Output of a DFT surrogate for known or invented materials:

| compound | method | remark | formation energy [eV/atom] |
|---|---|---|---|
| amorphous Y0.65W0.18Ge0.17O1.855 | ML-r2SCAN+rVV10 | a learned potential made the glass | -3.16 |
| amorphous H7Si70Zr23 (mass density 2.412 g cm⁻³) | ML-r2SCAN+rVV10 | a learned potential made the glass | -0.07 |
| amorphous Si55La27Al18 oxynitride with 59% N | ML-r2SCAN+rVV10 | a learned potential made the glass | -2.11 |
| amorphous Ga0.46Zn0.31In0.23O1.35 | ML-r2SCAN+rVV10 | a learned potential made the glass | -1.83 |
| amorphous Hf0.6La0.4O1.8 | ML-r2SCAN+rVV10 | a learned potential made the glass | -3.77 |
| amorphous Ge18Sb14Se68 | ML-r2SCAN+rVV10 | a learned potential made the glass | -0.17 |
| amorphous Ge0.45Sn0.28Ga0.27O1.865 | ML-r2SCAN+rVV10 | a learned potential made the glass | -1.76 |
| amorphous In15S14Se63Te8 | ML-r2SCAN+rVV10 | a learned potential made the glass | -0.14 |
| B5Ca14Fe77Hf4 glass | ML-r²SCAN | a learned potential made the glass | 0.15 |
| amorphous Si72Cr28 oxide | ML-r2SCAN+rVV10 | a learned potential made the glass | -2.73 |
| amorphous Sb50Ge6Se44 | ML-r2SCAN+rVV10 | a learned potential made the glass | -0.09 |
| amorphous Al59B41 oxynitride with 31% N | ML-r2SCAN+rVV10 | a learned potential made the glass | -2.33 |